# ML estimates

According to ML-r2SCAN, tetragonal La₂RuZn₄ (space group P4/nmm, #129) has a volume of 20 Å³ per atom.
At the ML-r2SCAN+rVV10 level, CdSnPAs (space group Cc) shows a volume of 26 Å³ per atom.
According to ML-r2SCAN, orthorhombic In₅PtAg₂ (space group Pbam, #55) has a volume of 22 Å³ per atom.
According to ML-r2SCAN+U+rVV10, trigonal InAg₂SbH₂F₃₀ (space group P3m1, #156) has a volume of 14 Å³ per atom.
At the ML-r2SCAN level, tetragonal ordered CeSn₁.₅Ge₁.₅ (space group P-42m, #111) shows a volume of 25 Å³ per atom.
At the ML-r2SCAN+U level, rhombohedral Bi₂CaMnO₆ (space group R3m, #160) shows a volume of 14 Å³ per atom.
At the ML-HSE06 level, orthorhombic MnSbS₃ (space group Pnma, #62) shows a volume of 21 Å³ per atom.
At the ML-r2SCAN+rVV10 level, tetragonal HgNiO₂ (space group I-42d, #122) shows a volume of 13 Å³ per atom.
According to ML-r2SCAN+rVV10, monoclinic BiCaO₂At (space group P2₁/m, #11) has a volume of 23 Å³ per atom.
According to ML-r2SCAN+rVV10, tetragonal C₁₄H₄N₂O₈Mg₂ (space group P4₂/mnm, #136) has a volume of 11 Å³ per atom.
At the ML-r2SCAN level, rhombohedral Sc₃WFe₄ (space group R-3m, #166) shows a volume of 15 Å³ per atom.
At the ML-r2SCAN level, rhombohedral MgGaAuGe (space group R3m, #160) shows a volume of 19 Å³ per atom.
At the ML-r2SCAN level, cubic spinel CuRh₂O₄ shows a volume of 11 Å³ per atom.
According to ML-r2SCAN+rVV10, tetragonal Ba₄TeSe₂S (space group P-4m2, #115) has a volume of 37 Å³ per atom.
According to ML-r2SCAN, triclinic Ba₆B₇H₁₆N₆F₁₆ (space group P-1, #2) has a volume of 12 Å³ per atom.
At the ML-r2SCAN level, trigonal Li₄Y₂Zr₃N₇ (space group P-3m1, #164) shows a volume of 12 Å³ per atom.